Estimates, from a fitted model

Columns: ML-estimated energy gap [eV]; ML-estimated shear modulus [GPa]
SrZr0.4Ti0.6N2 | 1.65 55
Mn2Nb2O7 | 2.62 58
Rb3ErP1.96As0.04O8 | 6.91 29.6
Cs4Hg0.96Nd0.04Se4HO0.5 | 1.77 6.8
Zn3N1.96P0.04 | 1.26 63
Pr4Se2.4S0.6O4 | 2.06 40.7
Na2Tl2Bi10S17 | 0.87 19.3
BaSnS1.98Se0.02 | 2.29 17.8
PPrSe | 1.03 40.9
K3N0.4Sb0.6 | 0.92 6.5
RbInS1.88O0.12 | 3.01 12.5
CSi0.06Te3.94 | 0.77 9.9
Nd4Nb3Te3S13 | 1.24 26.2
Rb2InSbSe3S | 2.01 10.3
Tm1.37Fe0.63O3 (C2/m, monoclinic) | 2.52 71
Li6MnS4 | 3.24 28.7
Nd0.2Dy0.8VO4 (I41/a, tetragonal) | 3.45 56
CaSr0.04Pb0.96F6 | 5.13 10.2
La0.8Eu0.2O2H | 3.57 38.7
Yb(InS2)3 | 1.35 24.7
La2V7As2Se2S8 | 0.22 45.3
In2GePbSe6 | 1.64 15.3
CuGa0.9Al0.1O2 | 2.59 64
Rb2Zn3S4 | 3.82 18.8
Ag2SnTe3 | 0.23 11.4
In0.4Ga0.6As0.37P0.63 | 1.67 41.1
Co0.4Ba0.6S | 1.27 24.5
Ba3Ho2(PSe4)4 | 2.17 14.6
Ba0.4Ca0.3Sr0.3MoO4 | 4.21 31.4
Na5BeWBrO6 | 4.17 23.5
AgSb3PbS6 | 1.38 15.5
La4InBiS9 | 1.81 28.4